Every entry in this file is a machine-learned estimate of what the listed functional would return, not a calculated or measured result. Some random noise has been added.

Here the interfacial work of separation for Pt(001)/WO3(010) (monoclinic tungsten trioxide structure) with 1/2 ML of Cl between film and substrate (remark: this method failed a lab check: a work of adhesion's change between two substrates) is given by ML-predicted r2SCAN+rVV10 as 0.6 J/m².
The interface segregation energy (lowest-energy interface site minus semiconductor bulk site) obtained with ML-predicted r2SCAN for substitutional In on the Si site at the buried interface of PtGe2 (CaCl2 type)-covered Si(001) (remark: an idealized interface) is -1.6 eV.
Density functional theory with ML-predicted r2SCAN+rVV10 puts the interfacial work of separation for Pt(111) bonded to WO3(010) (monoclinic tungsten trioxide structure) with 10.8 atoms of C per square nanometre in between (remark: this method failed a lab check: a work of adhesion's change between two substrates) at 0.9 J/m2.
With the ML-predicted r2SCAN functional, the relaxed work of adhesion for an interface holding 5.0 atoms of F per square nanometre between Rh(111) and LiGaO2(010) (β-NaFeO2 structure) (remark: not checked against measurements) works out to 1.1 J/m².
The value we adopt for the ML-predicted r2SCAN+rVV10 work of separation of the Au(001)/WB(112) (α-MoB structure) junction incorporating H at a dose of 1.2e15 cm^-2 (remark: this method has passed no lab check, and failed one on pairs that react) is 1.7 J/m2.
What does ML-predicted HSE06 give for the binding energy of an added H atom on top of the layer and a single Al atom replacing Mo on neighbouring sites in monolayer MoS2 (remark: all defects neutral)? 2.1 eV.
The complex binding energy (sum of the two neutral formation energies minus that of the neutral pair) obtained with ML-predicted HSE06 for Sc at an interstitial site as a nearest neighbour of Mg occupying one Si site in SiGe, ordered as zinc blende (the real alloy is random) is 2.1 eV.
With ML-predicted r2SCAN, the interface segregation energy (lowest-energy interface site minus semiconductor bulk site) for an interface between ZrNi2Si2 and Si(001) containing a substitutional Mg atom (remark: an idealized interface) is about -2.71 eV.
This section concerns the V_O defect with the Ag_i defect as its nearest neighbour in rutile TiO2, whose association energy (energy released on pairing, with all species neutral) in ML-predicted HSE06 is 1.76 eV.
